Learned estimates of DFT results (not calculations):

When rhombohedral MgO6Sb2Zr (R3) is calculated with ML-r2SCAN shifted to the HSE06 gap with spin–orbit coupling, the direct optical absorption coefficient α at λ = 589 nm is 0.0 per μm. We ran ML-r2SCAN on tetragonal Co2NbPt (P4/mmm) and found that its K/μ is 1.85. We ran ML-r2SCAN on monoclinic IrMn2P16Pd (C2) and found that its electron Fröhlich coupling constant is 0.203. We ran ML-r2SCAN+U+rVV10 on MgHfSiO5 (Pnma) and found that its predicted smallest direct gap is 5.49 eV. We ran ML-r2SCAN+rVV10 on SrZnF4(001) (I41/a) on a NbN(10-11) (P-6m2) substrate and found that its shortest distance across the interface is 2.03 Å. We ran ML-r2SCAN on Dy2Mn12Zn7Ni14P14 (P21/c) and found that its T_Debye is 447 K. We ran ML-r2SCAN on orthorhombic LiPt3V12 (Pmmm) and found that its transverse speed of sound is 3.32 km/s. When Hf2Co2Au (P4/mbm) is calculated with ML-r2SCAN, the formation energy E_f calculated with spin–orbit coupling (SOC) is -0.36 eV/atom. When orthorhombic AuFSe (Pnma) is calculated with ML-r2SCAN with spin–orbit coupling, the spin-splitting parameter α of the valence band is 0.0000 eV Å. When tetragonal AgBaMg2Rh (P4/mmm) is calculated with ML-r2SCAN, the Young's modulus is 50 GPa. When PrCd(100) (Pm-3m) on a Co2MnSi(110) (Fm-3m) substrate is calculated with ML-r2SCAN+rVV10, the contact potential is -1.75 eV. We ran ML-r2SCAN on trigonal C13H9N3O (P31m) and found that its universal anisotropy index (5G_V/GR + KV/KR − 6) is 3.6. We ran ML-r2SCAN shifted to the HSE06 gap on monoclinic Mg2N3Nb (C2/c) and found that its predicted excess of the optical onset over the energy gap is 0.844 eV. We ran ML-r2SCAN on tetragonal NiSc3Zn2 (P4/mmm) and found that its hyperbolic spectral bandwidth Δ(ħω) is 0.000 eV. We ran ML-r2SCAN on monoclinic CaCu6O9Zn2 (Cc) and found that its vibrational free energy at 600 K is -68 meV/atom. We ran ML-r2SCAN+rVV10 on the B-terminated Ta2B(001) (CuAl2 structure)–Ga(010) interface (remark: this method failed a lab check) and found that its work of adhesion Wad (at most 2γ_metal) is 2.60 J/m².